1. C7H6BFO2 (space group No. 2): ML-G0W0 with spin-orbit coupling predicted bandgap 5.28 eV
2. zinc metatitanate (ZnTiO3) (space group No. 2): ML-hybrid DFT (HSE06) predicted bandgap 5.05 eV
3. Cs2CaThTe4 (space group No. 10): ML-hybrid DFT (HSE06) predicted bandgap 1.95 eV
4. TlCdRhCl6 (space group No. 149): ML-hybrid DFT (HSE06) predicted bandgap 3.02 eV
5. CoGaCl5 (space group No. 15): ML-hybrid DFT (HSE06) predicted bandgap 4.22 eV
6. Y4BiSe3 (space group No. 65): ML-hybrid DFT (HSE06) predicted bandgap 0.00 eV
7. SnV2O6 (space group P-1): ML-GW (G0W0 from HSE06) predicted bandgap 1.90 eV
8. HfZr2N4 (space group No. 63): ML-hybrid DFT (HSE06) predicted bandgap 0.53 eV
9. MgIn2F4 (space group No. 15): ML-hybrid DFT (HSE06) predicted bandgap 1.87 eV
10. TlPbTiTaSe6 (space group No. 11): ML-hybrid DFT (HSE06) predicted bandgap 0.69 eV
11. Li2VFe2O6 (space group Cm): ML-hybrid DFT (HSE06) predicted bandgap 2.05 eV
12. Rb4PbIF10 (space group No. 15): ML-GW (G0W0 from r²SCAN) predicted bandgap 4.88 eV
13. La6Rh2Te3Se (space group C2/m): ML-hybrid DFT (HSE06) predicted bandgap 0.00 eV
14. CaLuCuSe3 (space group No. 65): ML-HSE06+D3 predicted bandgap 1.82 eV
15. BaCu2VO5 (space group P213): ML-hybrid DFT (HSE06) predicted bandgap 2.47 eV
16. BaCo2(SO4)2 (space group No. 147): ML-hybrid DFT (HSE06) predicted bandgap 5.05 eV